These calculated values have been blurred a little, so none is exact

Si on Hf's site next to a vacancy of O in monoclinic HfO2 was studied in approximate HSE06, where its binding energy (positive if they attract) (Si_Hf(-1) + v_O(0) → Si_Hf–v_O(-1)) equals 0.93 eV.
Sn on the Ga sublattice and the Si-on-Ga substitution on neighbouring sites in alpha-GaN was studied in approximate HSE06, where its binding energy for E_F pinned at the conduction band's bottom equals -0.62 eV.
Within approximate HSE06, one Y atom in place of a host Zr atom adjacent to substitutional Y on the Zr site in monoclinic ZrO2 (P21/c) is found to have a binding energy for Y_Zr(0) + Y_Zr(0) → Y_Zr–Y_Zr(0) of 1.1 eV.
The nearest-neighbour configuration of N on the O sublattice and substitutional N on the O site in rhombohedral LaAlO3 was studied in approximate HSE06 (remark: the host may rearrange around N_O(+2)), where its energy lowering upon pairing, N_O(0) + N_O(+2) → N_O–N_O(+2) equals 3.53 eV.
The N_O-N_O pair in hafnon (HfSiO4) was studied in approximate HSE06, where its complex binding energy, N_O(-1) + N_O(-1) → N_O–N_O(-2) equals 0.19 eV.
A complex of Na in place of one Zn atom and a S vacancy in zinc-blende ZnS (F-43m) was studied in approximate HSE06, where its binding energy (positive if they attract) (Fermi level at the conduction band's bottom) equals 0.47 eV.
Within approximate HSE06, Ti on the Al sublattice immediately neighbouring the S_N substitutional defect in wurtzite AlN (P63mc) is found to have a defect-pair binding energy for S_N(+1) + Ti_Al(-1) → S_N–Ti_Al(0) of 1.2 eV.
Within approximate HSE06, a complex of copper on the gallium site and oxygen replacing an arsenic atom in zinc-blende GaAs (remark: the host may rearrange around O_As(-1)) is found to have a complex binding energy with E_F at the conduction band's bottom of 0.38 eV.
Within approximate HSE06, Al on Ti's site next to N on O's site in anatase TiO2 is found to have a binding energy of the +1 complex of 0.88 eV.
Within approximate HSE06, the Al_Mg-F_O complex in rock-salt MgO is found to have a binding energy (positive if they attract) (between neutral defects) of 0.54 eV.
Within approximate HSE06, a complex of the Be-on-Al substitution and a single C atom replacing As at nearest-neighbour separation in cubic AlAs is found to have a binding energy (positive if they attract) (Be_Al(-1) + C_As(-1) + h⁺ → Be_Al–C_As(-1)) of 0.04 eV.
The Al_C-S_C complex in cubic diamond (C) was studied in approximate HSE06, where its binding energy of the pair in charge state -1 equals 0.3 eV.
Hf on Al's site next to N on O's site in θ-Al2O3 was studied in approximate HSE06, where its binding energy (positive if they attract) (Hf_Al(0) + N_O(-1) → Hf_Al–N_O(-1)) equals 0.62 eV.
A complex of Sb occupying one Ge site and one F atom in an interstitial position at nearest-neighbour separation in germanium was studied in approximate HSE06, where its binding energy (positive if they attract) (Sb_Ge(+1) + F_i(-1) → Sb_Ge–F_i(0)) equals -0.16 eV.
The first-neighbour pair formed by a single Si atom replacing Ga and a single O interstitial in InGaZnO4 (P2/m) (an ordered alloy) was studied in approximate HSE06, where its binding energy with the Fermi level at the conduction band's bottom equals 1.39 eV.
Within approximate HSE06, the Al_Y substitutional defect in the first coordination shell of Al occupying one Y site in C-type Y2O3 is found to have a binding energy for all-neutral constituents of -0.19 eV.
Within approximate HSE06, the P_Si substitutional defect immediately neighbouring the Ni_i defect in silicon is found to have a binding energy of the complex formed via P_Si(+1) + Ni_i(0) + e⁻ → P_Si–Ni_i(0) of 0.11 eV.
Within approximate HSE06, a nearest-neighbor pair of a missing oxygen atom and aluminum substituting for zinc in wurtzite ZnO (P63mc) is found to have a binding energy of the complex formed via Al_Zn(+1) + v_O(0) → Al_Zn–v_O(+1) of -1.26 eV.
The Mg_Ga substitutional defect with N at a site normally held by O as its nearest neighbour in β-Ga2O3 was studied in approximate HSE06, where its charge-conserving binding energy for Mg_Ga(-1) + N_O(+4) → Mg_Ga–N_O(+3) equals 2.29 eV.
Within approximate HSE06, the F_O-Y_Ge complex in alpha-quartz GeO2 (remark: Y_Ge can rearrange into a lower defect) is found to have a charge-conserving binding energy for F_O(-1) + Y_Ge(-1) → F_O–Y_Ge(-2) of 0.49 eV.
Within approximate HSE06, the La_Sr-La_Sr complex in tetragonal SrTiO3 (I4/mcm) (remark: sensitive to the host's soft mode; the perfect host can distort, which the reference lacks) is found to have a pair binding energy at total charge +2 of -0.06 eV.
A complex of N occupying one O site and substitutional N on the O site at nearest-neighbour separation in Hf0.5Zr0.5O2 in hafnia's polar orthorhombic form, with Hf and Zr in alternate (001) planes was studied in approximate HSE06 (remark: N_O–N_O(+4) may not be converged; the host may rearrange around N_O(+7); N_O(+7) may not be converged), where its binding energy evaluated at the host's own trapped hole's level equals -3.76 eV.
The nearest-neighbour configuration of N occupying one P site and a vacancy on the In sublattice in cubic InP (F-43m) was studied in approximate HSE06 (remark: N_P–v_In can rearrange into a lower defect; v_In can rearrange into a lower defect), where its binding energy of the -3 complex equals 0.74 eV.